Estimates, from a fitted model

For each compound: ML-estimated formation energy [eV/atom]; ML-estimated Young modulus [GPa]; ML-estimated hardness [GPa]; ML-estimated Debye temperature θ_D [K]
RbAlH4, -0.29 15.4 1.1 235
Li$_9$GaPb$_3$, -0.33 48.9 2.2 254
Hf$_5$Fe$_3$, -0.23 145 7.5 268
NaCuS$_2$, -0.66 40.5 1.3 276
NiSn$_3$, -0.19 95 3.0 248
Na$_7$TaTi$_3$F$_{24}$, -3.37 47.6 2.0 337
DyMg$_3$B$_6$H$_{27}$, -0.24 33.1 2.5 421
Ga$_2$Co, -0.26 180 5.7 411